Estimates, from a fitted model

compound | ML-estimated lattice constant a [Å]
tetragonal LiSn4Fe (I4/mcm) 6.4
P63/mmc Cd0.89Ag0.11 7.4
cubic AgIn2S3I (Fd-3m) 10.7
cubic HfClF6 (Fm-3m) 8.8
cubic HfNbSc (Im-3m) 3.55
cubic HgS0.32Se0.68 (F-43m) 6.3
tetragonal Al4Sc2FeGe2 (I4/mmm) 4.22
I-42m TlZn2GaSe4 6.7